1. Hf<sub>2</sub>Ti<sub>3</sub>Sb<sub>2</sub> (#12): ML-r2SCAN, quasi-harmonic to first order direction-averaged linear expansion coefficient α<sub>L</sub>(300 K) computed with the r2SCAN functional 9 ppm/°C
2. strontium niobium oxynitride (#9): ML-r²SCAN static relative permittivity 62
3. Ca3Ga2P4 (C2/c), V on Ga's site: ML-r2SCAN with HSE06 band edges (remark: further charges may be stable) (0/1-) CTL above the VBM 1.1 eV
4. Sr<sub>2</sub>TmNbO<sub>6</sub> (#44): ML-r2SCAN+rVV10 electron effective mass 1.1 m₀
5. KH(100) on top of BeO(11-20): ML-r2SCAN+rVV10 (remark: this method failed a lab check) W<sub>sep</sub> 0.7 J/m^2
6. amorphous SiO2/HfO2 with an oxide layer of 50% Eu and 50% Y: ML-r²SCAN (remark: a learned potential made the glass; this method failed a lab check; the HfO2 is largely crystalline) threshold voltage shift ΔV<sub>th</sub> -0.42 V
7. CaErIn<sub>6</sub>Ge<sub>8</sub> (#7): ML-r²SCAN compression modulus 57 GPa
8. V<sub>3</sub>Ir (100) surface (#223): ML-RPBE ΔE_OH* (RPBE) -1.7 eV
9. SrGe3 (R-3m), Ge and Sr on each other's sites, charge: 0: ML-r²SCAN formation energy of a pair of neighbouring anti-site defects 2.3 eV
10. AlRh<sub>3</sub> (#221): ML-r²SCAN shear modulus G 100 GPa
11. In<sub>0.1875</sub>Al<sub>0.8125</sub>As<sub>0.6875</sub>P<sub>0.3125</sub>/In<sub>0.6875</sub>Ga<sub>0.3125</sub>As<sub>0.4375</sub>P<sub>0.5625</sub> heterojunction, strained to GaAs (001): ML-HSE06+SOC (remark: this method failed a lab check) CBO (In<sub>0.6875</sub>Ga<sub>0.3125</sub>As<sub>0.4375</sub>P<sub>0.5625</sub> − In<sub>0.1875</sub>Al<sub>0.8125</sub>As<sub>0.6875</sub>P<sub>0.3125</sub>) -0.4 eV
12. ZnNbGa3O8 (P63mc): ML-r2SCAN+U estimated energy gap 3.3 eV